SnCu2O4 [Pmna, no. 53] by ML-HSE06 hybrid DFT → ε∞ 4.6